Surrogate-model predictions

compound & space group & case & functional & result \\
\hline
α-quartz SiO2 & - & nearest-neighbor pair of Y substituting for Si and Cu on the Si site & ML-estimated HSE06 & binding energy (positive if they attract) (Cu_Si(0) + Y_Si(0) → Cu_Si–Y_Si(0)) 1.98 eV \\
crystalline InGaZnO4, with Ga and Zn ordered in rows & - & La on Ga's site next to a vacancy of In & ML-predicted HSE06 & defect-pair binding energy for La_Ga(0) + v_In(-2) → La_Ga–v_In(-2) 0.72 eV \\
β-Ga2O3 & - & C on the Ga sublattice with the Cl_O substitutional defect as its nearest neighbour & ML-estimated HSE06 & charge-conserving binding energy for C_Ga(+2) + Cl_O(+1) → C_Ga–Cl_O(+3) 0.05 eV \\
HfZrO4 & Pc & La occupying one Zr site directly beside interstitial Cr, an ordered alloy & ML-estimated HSE06 & binding energy (positive if they attract) (La_Zr(-1) + Cr_i(-2) → La_Zr–Cr_i(-3)) 0.1 eV \\
α-Al2O3 & - & Ag on the Al site next to Ca at an Al site & surrogate HSE06 & fixed-charge binding energy (q = 0) 0.87 eV \\
ferroelectric orthorhombic HfO2 & - & Fe at a site normally held by Hf immediately neighbouring a vacancy on the O sublattice & ML-estimated HSE06 & fixed-charge binding energy (q = +2) 0.64 eV \\
β-Si3N4 & P63/m & Ca atom occupying a Si site next to substitutional Y on the Si sublattice & ML-HSE06 & binding energy (positive if they attract) (Ca_Si(0) + Y_Si(-1) → Ca_Si–Y_Si(-1)) 0.75 eV \\
wurtzite AlN & P63mc & Cl on N's site next to P on Al's site & ML-HSE06 & energy gain upon Cl_N(0) + P_Al(-2) → Cl_N–P_Al(-2) 3.11 eV \\